ML-r2SCAN with hybrid band edges gives 4H-SiC covered by Dy0.8Y0.2O1.5 (remark: a learned potential made the glass; this method failed a lab check; 4f levels left out) a ΔEc (barrier for electrons) of -0.24 eV. ML-r2SCAN with hybrid band edges predicts that 4H-SiC covered by Y0.8Ga0.2O1.5 (remark: a learned potential made the glass; this method failed a lab check) has a ΔEc (barrier for electrons) of -0.09 eV. ML-r2SCAN with hybrid band edges predicts that 4H-SiC covered by Al0.7P0.3O1.31N0.33 (remark: a learned potential made the glass; this method failed a lab check) has a ΔEc (barrier for electrons) of 1.74 eV. ML-r2SCAN with hybrid band edges predicts that gallium nitride covered by Sn0.9Sr0.1Te1.16N0.5 (remark: a learned potential made the glass; this method failed a lab check) has a ΔEc (barrier for electrons) of 0.49 eV. ML-r2SCAN with hybrid band edges gives 1L-WS2 covered by B0.9Sc0.1O1.5 (remark: a learned potential made the glass; this method failed a lab check) a ΔEc (barrier for electrons) of 3.04 eV. ML-r2SCAN with hybrid band edges predicts that 4H-SiC covered by Zr0.8Pr0.2O1.9 (remark: a learned potential made the glass; this method failed a lab check; 4f levels left out) has a ΔEc (barrier for electrons) of 0.30 eV. ML-r2SCAN with hybrid band edges gives silicon covered by Nb0.6La0.4O2.1 (remark: a learned potential made the glass; this method failed a lab check) a ΔEc (barrier for electrons) of 0.80 eV. ML-r2SCAN with hybrid band edges predicts that SiGe covered by La0.7Dy0.3O1.5 (remark: a learned potential made the glass; this method failed a lab check; 4f levels left out) has a ΔEc (barrier for electrons) of 2.10 eV. ML-r2SCAN with hybrid band edges gives 1L-MoTe2 covered by Zr0.9Be0.1O1.9 (remark: a learned potential made the glass; this method failed a lab check) a ΔEc (barrier for electrons) of 1.39 eV. ML-r2SCAN with hybrid band edges predicts that gallium nitride covered by Si0.9Ga0.1O1.67N0.19 (remark: a learned potential made the glass; this method failed a lab check) has a ΔEc (barrier for electrons) of 3.42 eV. ML-r2SCAN with hybrid band edges gives gallium arsenide covered by ZrN0.36O1.45 (remark: a learned potential made the glass; this method failed a lab check) a ΔEc (barrier for electrons) of 1.06 eV. ML-r2SCAN with hybrid band edges gives Ga2AsP covered by Y0.6In0.4O0.91N0.39 (remark: a learned potential made the glass; this method failed a lab check) a ΔEc (barrier for electrons) of -0.37 eV.